Estimates for ideal, clean interfaces

{"compound": "cubic RuGe(100)/rhombohedral aluminum fluoride (01-12) interface", "method": "ML-predicted r²SCAN+rVV10", "work of separation per unit area [J/m²]": 0.61}
{"compound": "D88 pentatitanium trisilicide (0001)/fcc palladium(111) interface", "method": "ML-predicted r²SCAN+rVV10", "work of separation per unit area [J/m²]": 4.67}
{"compound": "monoclinic yttrium orthosilicate (20-1)/trigonal zirconium disulfide (0001) interface", "method": "ML-predicted r²SCAN+rVV10", "work of separation per unit area [J/m²]": 0.69}
{"compound": "MAX-phase Ti2GaN(0001)/cubic iron(111) interface", "method": "ML-predicted r²SCAN+rVV10", "work of separation per unit area [J/m²]": 4.45}
{"compound": "monoclinic Bi2In4S9(100)/rhombohedral barium titanate (11-20) interface", "method": "ML-predicted r²SCAN+rVV10", "work of separation per unit area [J/m²]": 0.72}
{"compound": "antifluorite dirhodium phosphide (100)/bcc chromium(100) interface", "method": "ML-predicted r²SCAN+rVV10", "work of separation per unit area [J/m²]": 4.96}
{"compound": "trigonal tellurium(10-10)/orthorhombic rhodium(III) sulfide (100) interface", "method": "ML-predicted r²SCAN+rVV10", "work of separation per unit area [J/m²]": 0.89}
{"compound": "tetragonal MnIr(110)/cubic ErNiSb(110) interface", "method": "ML-predicted r²SCAN+rVV10", "remark": "this method failed a lab check: work of separation", "work of separation per unit area [J/m²]": 3.16}
{"compound": "tantalum nitride (10-10) (P-6m2)/hexagonal InGaO3(0001) interface", "method": "ML-predicted r²SCAN+rVV10", "remark": "this method failed a lab check: work of separation", "work of separation per unit area [J/m²]": 1.11}
{"compound": "cubic yttrium monoselenide (100)/tetragonal lanthanum oxybromide (001) interface", "method": "ML-predicted r²SCAN+rVV10", "remark": "this method failed a lab check: work of separation", "work of separation per unit area [J/m²]": 0.76}
{"compound": "cubic barium zirconate (100)/monoclinic arsenic telluride (100) interface", "method": "ML-predicted r²SCAN+rVV10", "work of separation per unit area [J/m²]": 0.29}
{"compound": "cubic zirconium dodecaboride (110)/pyrochlore calcium pyroniobate (110) interface", "method": "ML-predicted r²SCAN+rVV10", "remark": "this method failed a lab check: work of separation", "work of separation per unit area [J/m²]": 1.46}